Crystal & Space group & Functional & Slope of E_g versus pressure [meV/GPa] \\
\hline
Ag3Bi3SiS8 & R-3m & ML-r²SCAN & -54 \\
CsF13Sb4 & #87 & ML-r²SCAN+rVV10 & -45 \\
BCo2PSe6 & #14 & ML-r²SCAN+rVV10 & -42 \\
TeO & C2 & ML-r²SCAN+rVV10 & -146 \\
As3BiCrO3 & #44 & ML-r²SCAN & -79 \\
Sr(H2PO2)2 & Ccce & ML-r²SCAN+rVV10 & -72 \\
YLa(AsO4)2 & I-4m2 & ML-r²SCAN & 38 \\
AsNiS3 & #148 & ML-r²SCAN+rVV10 & -56 \\
As3O9Y & #9 & ML-r²SCAN & -2 \\
Mn3O14P4Sr & #14 & ML-r²SCAN+U & 2 \\
Sr4SeTe3 & Pm-3m & ML-r²SCAN+rVV10 & -59 \\
MgMnTe4 & #14 & ML-r²SCAN+rVV10 & -78 \\